# Properties predicted by machine learning for possibly hypothetical materials

Calculations on C24H16F4Ba2O4 (Cmcm) with ML-r²SCAN+rVV10 yield a CB1–CB2 separation of 0.03 eV.
With ML-r2SCAN, we obtain for Al11Sb3O24 (P1) a CB1–CB2 separation of 1.53 eV.
Calculations on ZnBiGaTe2S2 (P1) with ML-r²SCAN+rVV10 yield a CB1–CB2 separation of 0.55 eV.
Calculations on Tl2ThBr2Se4 (C2/m) with ML-r²SCAN+rVV10 yield a CB1–CB2 separation of 0.35 eV.
With ML-r2SCAN, we obtain for BiOF (P2_1/c) a CB1–CB2 separation of 0.20 eV.
Calculations on YIn3Bi2Se3S6 (P1) with ML-r²SCAN+rVV10 yield a CB1–CB2 separation of 0.31 eV.
Calculations on Mo2Ge3Se (P3m1) with ML-r²SCAN+rVV10 yield a CB1–CB2 separation of 0.54 eV.
With ML-r2SCAN, we obtain for Na6Tm2GeC3O14 (P63/mmc) a CB1–CB2 separation of 0.52 eV.
With ML-r2SCAN, we obtain for CuRhSiS4 (Imma) a CB1–CB2 separation of 0.08 eV.
Calculations on HgNi3O4 (mercury nickel oxide) (C2) with ML-r2SCAN yield a CB1–CB2 separation of 2.36 eV.
Calculations on Cs3WO3N (Pmn21) with ML-r2SCAN yield a CB1–CB2 separation of 0.23 eV.
With ML-r2SCAN, we obtain for ZnLa2O4 (zinc lanthanum oxide) (Fd-3m) a CB1–CB2 separation of 1.12 eV.